ML-r2SCAN gives cubic Ba2 Be1 Pu1 Te6 (space group #225) a total magnetic moment per atom of 0.00 Bohr magnetons per atom.